Estimated by a model fitted to DFT

A defect pair of substitutional Mg on the Hf site and substitutional As on the O site in monoclinic hafnium(IV) oxide (space group #14) was studied in estimated DFT-HSE06 (remark: shallow levels aren't counted), where its transition level above valence band (-1/-2) equals 3.19 eV. Ni migration by the interstitial mechanism in InP (space group F-43m) (zinc-blende, charge +1) was studied in surrogate DFT-r2SCAN, where its migration barrier equals 0.52 eV. Be on Al's site next to Hf on Al's site in α-Al2O3 (space group R-3c) was studied in ML-DFT-HSE06, where its binding energy (positive if they attract) (between neutral defects) equals 6.43 eV. Within ML-DFT-HSE06, Te on As's site next to interstitial K in zinc-blende GaAs (space group F-43m) is found to have a binding energy (positive if they attract) (between neutral defects) of -0.2 eV. A defect pair of a Ti substitutional and an O substitutional in elemental silicon (Si) was studied in ML-estimated DFT-HSE06, where its binding energy (positive if they attract) (O_Si(+1) + Ti_Si(0) → O_Si–Ti_Si(+1)) equals 1.17 eV. Within ML-predicted DFT-HSE06, a defect pair of substitutional Sn on the Si site and substitutional Au on the C site in 4H-carborundum (space group #186) (remark: shallow levels aren't counted) is found to have a transition level above valence band (-2/-3) of 3.14 eV. Within ML-DFT-HSE06, N on Ge's site next to Sb on Ge's site in zinc-blende SiGe (space group F-43m) (an ordered alloy) is found to have a binding energy (positive if they attract) (between neutral defects) of 1.07 eV. Cl on N's site next to Li on Ga's site in wurtzite GaN (space group P63mc) was studied in surrogate DFT-HSE06, where its binding energy (positive if they attract) (Fermi level at mid-gap) equals 2.93 eV. Within ML-DFT-HSE06, Hf on W's site next to Hf on W's site in 2H-WS2 (space group P63/mmc) (remark: shallow levels aren't counted) is found to have a transition level above valence band (-2/-3) of 1.29 eV. A defect pair of a F interstitial and substitutional Mn on the Zr site in monoclinic zirconium(IV) oxide was studied in ML-estimated DFT-HSE06, where its binding energy (positive if they attract) (Mn_Zr(+2) + F_i(0) → Mn_Zr–F_i(+2)) equals 0.29 eV. Within surrogate DFT-HSE06, Ag on Ga's site next to Cu on Ga's site in β-Ga2O3 (space group C2/m) (remark: shallow levels aren't counted) is found to have a transition level above valence band (0/-1) of 1.6 eV. Within ML-estimated DFT-HSE06, a defect pair of substitutional Mn on the Al site and substitutional C on the N site in aluminium nitride (AlN) is found to have a binding energy (positive if they attract) (between neutral defects) of 1.32 eV. A defect pair of substitutional Sb on the B site and substitutional Al on the B site in h-boron nitride (space group #194) was studied in estimated DFT-HSE06 (remark: shallow levels aren't counted), where its transition level below conduction band (-1/-2) equals 0.54 eV. Within ML-predicted DFT-HSE06, a defect pair of substitutional N on the O site and substitutional Ca on the Si site in α-quartz silicon(IV) oxide (remark: shallow levels aren't counted) is found to have a transition level above valence band (-2/-3) of 5.73 eV. A defect pair of a N interstitial and substitutional Li on the Ge site in quartz-type germanium(IV) oxide was studied in ML-DFT-HSE06 (remark: shallow levels aren't counted), where its transition level above valence band (+1/0) equals 1.92 eV. A defect pair of substitutional K on the Cu site and substitutional Ge on the Cu site in cuprite red copper oxide was studied in surrogate DFT-HSE06 (remark: shallow levels aren't counted), where its transition level above valence band (0/-1) equals 1.93 eV.